Neural-network predictions.

Formula; Functional; Remark; Bond length averaged over all bonds [Å]
a-BiBAlOxNy (Bi:B:Al = 72:22:6, O:N = 68:32); ML-r2SCAN+rVV10; a learned potential made the glass; 2.202
amorphous Mg16Se61S23; ML-r2SCAN+rVV10; a learned potential made the glass; 2.349
a-Ge₀.₄₆P₀.₁Te₀.₁₃Se₀.₃₁; ML-r2SCAN+rVV10; a learned potential made the glass; 2.505
a-Ti₀.₀₆Ge₀.₃₈Se₀.₅₆; ML-r2SCAN+rVV10; a learned potential made the glass; 2.443